Surrogate-model predictions for known or invented materials (not first-principles results)

formula & space group & system & theory & remark & result \\
\hline
InxGa1−xSb (x = 0.375)–In0.875Al0.125As0.875Sb0.125 heterointerface on Al0.9375Ga0.0625Sb(001) & - & - & ML-HSE06 + SOC & this method failed a lab check & barrier height for electrons going from the first layer to the second layer -0.59 eV \\
As in Ni at 650 K & - & - & ML-r²SCAN & - & grain boundary segregation free energy -0.63 eV \\
Zr6Sc3Ni6Sn3Sb2 & Cmcm & - & ML-r²SCAN & - & unscreened plasma frequency ωp from the r²SCAN functional 1.94 eV \\
amorphous Si69Ti31 oxynitride with 59% N & - & - & ML-r²SCAN with HSE06's shift & a learned potential made the glass; this method failed a lab check & estimated band gap energy by the Tauc method 3.36 eV \\
crystalline Pt3Nb electrode on amorphous Al2O3 & - & - & ML-r²SCAN & a learned potential made the glass & unrelaxed work of separation 2.46 J m⁻² \\
MnCuRbSe2 & I-4m2, tetragonal & point defect Se_Rb & ML-HSE06 & further charges may be stable & (0/+) charge transition level above the VBM 0.49 eV \\
Bi2Se2S & R-3m & (0001) surface & ML-r²SCAN+D4 & - & ionisation energy 6.04 eV \\
Ir10H10N4O2 & C2/c & - & ML-HSE06 & - & estimated Eg 0.00 eV \\
cubic PrB6(111) contact on SiO2(001) [I-42d] & - & - & ML-r²SCAN+rVV10 with HSE06 band edges & this method failed a lab check; 4f levels left out & ΦBn 3.07 eV \\
TaIrO4 & I4_1md, tetragonal & - & ML-HSE06 & - & clamped-ion dielectric permittivity ε(∞) 6.31 \\
AuLiSe & F-43m, cubic & - & ML-r²SCAN & - & shear modulus G 13.1 GPa \\
Ca2Ba4Sb3P & P2_1/c, monoclinic & - & ML-HSE06 & - & estimated Eg 1.73 eV \\
amorphous Al0.77La0.17Ti0.06O1.53 & - & - & ML-r²SCAN with HSE06's shift & a learned potential made the glass; this method failed a lab check & estimated band gap energy by the Tauc method 4.68 eV \\
ZrNBr & R-3m & Se on Br's site & ML-HSE06 & further charges may be stable & acceptor ionization energy (-/0) 0.56 eV \\
PdTi3N & Imma, orthorhombic & - & ML-r²SCAN & - & resistivity ρ at 300 K 51 μΩ·cm \\
Sc3HfB6 & I4/mmm & (112) surface & ML-r²SCAN & - & work function Φ 3.51 eV \\
amorphous Si76Sr15Ti9 oxide & - & - & ML-r²SCAN & a learned potential made the glass & ΔEf -3.01 eV per atom \\
(100)-oriented Ga3IrCo2 surface & Pm-3m, cubic & - & ML-r²SCAN & - & surface energy γ 1.84 J m⁻² \\
rhombohedral Sb(0001) on top of orthorhombic LaRh(010), lattice match 2 & - & - & ML-r²SCAN+rVV10 & this method failed a lab check & work of separation (WoS) 1.42 J m⁻² \\
CoGeMg2 & P4/mmm, tetragonal & - & ML-r²SCAN & - & E_form -0.06 eV per atom \\
MnSiZn & P4/nmm, tetragonal & Si/Zn site exchange, charge: 0 & ML-r²SCAN & - & energy cost of swapping two nearby atoms 0.62 eV \\
Ta2Si in contact with ZnO(10-10) & - & - & ML-r²SCAN & - & interfacial energy 0.49 J m⁻² \\
Au (gold) & Fm-3m, cubic & isolated Sc solute atom & ML-r²SCAN & - & solution energy referenced to the solute's elemental chemical potential -2.52 eV \\
Al2SrSiN4 & C2, monoclinic & - & ML-r²SCAN+rVV10 & - & shear modulus G 102 GPa \\
ZrO2 (zirconium oxide) & P2_1/c, monoclinic & point defect Nb_Zr & ML-r²SCAN with HSE06 band edges & further charges may be stable & (0/+) charge transition level above the VBM 3.73 eV \\
BiGa16N15 & I-43m, cubic & - & ML-r²SCAN+rVV10, quasi-harmonic to first order & - & mean linear thermal expansion coefficient at 300 K from r2SCAN 4.4 10⁻⁶/K \\
Li3Ga2O6B & Cmc2_1, orthorhombic & point defect F_O & ML-r²SCAN with HSE06 band edges & further charges may be stable & acceptor ionization energy (-/0) 4.50 eV \\
amorphous Ga14Si33Te53 & - & - & ML-r²SCAN+rVV10 & a learned potential made the glass & energy of formation -0.06 eV per atom \\
Al47AgMg16 & I4/mmm, tetragonal & - & ML-r²SCAN & - & B0 71 GPa \\
amorphous Si46Te13Sb8Se33 & - & - & ML-r²SCAN+rVV10 & a learned potential made the glass & Young's modulus (Y) 30.9 GPa \\
(103)-oriented BePt4Co surface & P4/mmm, tetragonal & - & ML-r²SCAN & - & work function Φ 5.28 eV \\
amorphous HfO2-Nb2O5-WO3-ZrO2 (19.9 mol% WO3, 17.7 mol% ZrO2 and 10.5 mol% Nb2O5, balance HfO2) & - & - & ML-r²SCAN+rVV10 & a learned potential made the glass & energy of formation -3.20 eV per atom \\